| Compound | Symmetry | Case | Method | Defect formation energy [eV] |
|---|---|---|---|---|
| TaVGe2 | #12 | Vac(Ta)^{×} defect, Ta-rich | ML-r²SCAN | 2.2 |
| CaScAlSe4 | Imma | neutral Se vacancy, Se-rich | ML-r²SCAN | 2.7 |
| CsLa2CuSe2S5 | #2 | V(S)^{×} defect, S-rich | ML-r²SCAN | 0.7 |
| Ag4Zn4Al | #139 | V(Ag)^{×} defect, Ag-rich | ML-r²SCAN | 0.4 |
| Ag2GeO3 | #9 | V(O)^{×} defect, O-rich | ML-r²SCAN | 2.0 |
| Ba3Sc2Ca2V2O5 | #139 | Vac(V)^{×} defect, V-rich | ML-r²SCAN | 0.8 |
| Y4Hf15Al6O5 | #25 | V(Hf)^{×} defect, Hf-rich | ML-r²SCAN | 1.5 |
| Mg2Cd2S3Se | #5 | V(S)^{×} defect, S-rich | ML-r²SCAN | 3.5 |